# Estimates from a network trained on simulations for materials that may not exist

4H SiC(10-10) deposited on R-3m NaTmS₂(10-14) by ML-r2SCAN+rVV10 (remark: this method failed a lab check) -> interfacial work of separation 1.1 J/m^2
P6/mmm YSi₂(10-11) deposited on Fm-3m PbS(111) by ML-r2SCAN+rVV10 (remark: this method failed a lab check) -> interfacial work of separation 0.5 J/m^2
I4/mcm CuAl2(110) on F-43m BN(110) by ML-r2SCAN+rVV10 (remark: this method failed a lab check) -> interfacial work of separation 1.1 J/m^2
P-6m2 NbN(10-11) deposited on I-42d AgGaTe₂(101) by ML-r2SCAN+rVV10 (remark: this method failed a lab check) -> interfacial work of separation 2.2 J/m^2
P6₃/mmc InSe(0001) deposited on R-3 BiI₃(0001) by ML-r2SCAN+rVV10 (remark: this method failed a lab check) -> interfacial work of separation 0.2 J/m^2
Pm-3m YbIn(111) on F-43m AlSb(100) by ML-r2SCAN+rVV10 (remark: this method failed a lab check) -> interfacial work of separation 1.8 J/m^2
P42/mnm CrO2(100) on Fddd TiSi2(001) by ML-r2SCAN+rVV10 (remark: this method failed a lab check) -> interfacial work of separation 3.5 J/m^2
Pm-3m BaSnO₃(110) deposited on F-43m GaSb(110) by ML-r2SCAN+rVV10 (remark: this method failed a lab check) -> interfacial work of separation 1.3 J/m^2
Fm-3m TiN(100) deposited on F-43m InP(110) by ML-r2SCAN+rVV10 (remark: this method failed a lab check) -> interfacial work of separation 0.8 J/m^2
Pbam Bi₂Al₄O₉(100) deposited on Fddd TiSi₂(010) by ML-r2SCAN+rVV10 (remark: this method failed a lab check) -> interfacial work of separation 1.0 J/m^2
R-3m PdCoO₂(0001) deposited on I-42d CuGaS₂(101) by ML-r2SCAN+rVV10 (remark: this method failed a lab check) -> interfacial work of separation 2.6 J/m^2
I-4 Cu₂ZnGeTe₄(001) deposited on P6₃mc ZnO(11-20) by ML-r2SCAN+rVV10 (remark: this method failed a lab check) -> interfacial work of separation 0.9 J/m^2
Fm-3m GeTe(100) deposited on Imma Zn₂SnO₄(010) [spinel (110)] by ML-r2SCAN+rVV10 (remark: this method failed a lab check) -> interfacial work of separation 1.5 J/m^2
R-3 BiI3(0001) on Pnma YAlO3(100) by ML-r2SCAN+rVV10 (remark: this method failed a lab check) -> interfacial work of separation 0.3 J/m^2
Pm-3m NdCd(100) deposited on Pm-3m ScPt₃(100) by ML-r2SCAN+rVV10 (remark: this method failed a lab check) -> interfacial work of separation 4.3 J/m^2
Pm-3m AuZn(100) deposited on Fm-3m Al(111) by ML-r2SCAN+rVV10 (remark: this method failed a lab check) -> interfacial work of separation 2.5 J/m^2
I4/mcm TiSb₂(112) deposited on P3₁21 Se(10-10) by ML-r2SCAN+rVV10 (remark: this method failed a lab check) -> interfacial work of separation 1.2 J/m^2
Pm-3m TbMg(111) on Fm-3m CaTe(100) by ML-r2SCAN+rVV10 (remark: this method failed a lab check) -> interfacial work of separation 0.9 J/m^2
Im-3m Fe(110) deposited on P-3m1 BaMg₂Sb₂(0001) by ML-r2SCAN+rVV10 (remark: this method failed a lab check) -> interfacial work of separation 1.8 J/m^2
Pm-3m TiTc(110) deposited on 4H SiC(11-20), lattice match 2 by ML-r2SCAN+rVV10 (remark: this method failed a lab check) -> interfacial work of separation 4.3 J/m^2
Pmmn Cu3Al(100) on Fdd2 Sr3As4(010) by ML-r2SCAN+rVV10 (remark: this method failed a lab check) -> interfacial work of separation 1.2 J/m^2
P6₃/mmc Ti₂InN(0001) deposited on I4₁/amd ZrSiO₄(100) by ML-r2SCAN+rVV10 (remark: this method failed a lab check) -> interfacial work of separation 2.1 J/m^2
Pm-3m TbZn(100) deposited on Pm-3m Pd₃Sn(111) by ML-r2SCAN+rVV10 (remark: this method failed a lab check) -> interfacial work of separation 3.2 J/m^2
Fd-3m HfMo2(100) on Fd-3m Ca2Ta2O7(100) by ML-r2SCAN+rVV10 (remark: this method failed a lab check) -> interfacial work of separation 2.5 J/m^2
P-6m2 NbN(10-10) deposited on I-42d AgGaS₂(110) by ML-r2SCAN+rVV10 (remark: this method failed a lab check) -> interfacial work of separation 0.6 J/m^2
R-3c Ni₃C(01-12) deposited on Pm-3m YMg(100) by ML-r2SCAN+rVV10 (remark: this method failed a lab check) -> interfacial work of separation 3.9 J/m^2
R-3c CaCO₃(10-11) deposited on Pm-3m PbTiO₃(100) by ML-r2SCAN+rVV10 (remark: this method failed a lab check) -> interfacial work of separation 1.1 J/m^2
I4₁md NbP(103) deposited on F-43m YPtSb(110) by ML-r2SCAN+rVV10 (remark: this method failed a lab check) -> interfacial work of separation 1.9 J/m^2
P6₃/mmc Mg(0001) deposited on Ia-3 Ho₂O₃(110) by ML-r2SCAN+rVV10 (remark: this method failed a lab check) -> interfacial work of separation 0.9 J/m^2
Fm-3m TiN(100) deposited on Fd-3m Si(111), lattice match 2 by ML-r2SCAN+rVV10 (remark: this method failed a lab check) -> interfacial work of separation 1.7 J/m^2
P4/nmm LaOF(101) deposited on Fd-3m LuIr₂(111) by ML-r2SCAN+rVV10 (remark: this method failed a lab check) -> interfacial work of separation 1.7 J/m^2
P-6m2 MoC(10-10) deposited on P4/nmm LaOF(100) by ML-r2SCAN+rVV10 (remark: this method failed a lab check) -> interfacial work of separation 0.7 J/m^2